# Output of a DFT surrogate for known or invented materials (not first-principles results)

Within ML-r²SCAN+rVV10 with HSE06 band edges, rhombohedral RbHoSe2(0001) deposited on eulytite-type Bi4Ge3O12(100) (remark: 4f levels left out) is found to have a valence band offset (RbHoSe2 relative to Bi4Ge3O12) of 2.89 eV.
cubic LaAlO3(110) deposited on cubic Lu2O3(110) was studied in ML-r²SCAN+rVV10 with HSE06 band edges, where its valence band offset (LaAlO3 relative to Lu2O3) equals -0.10 eV.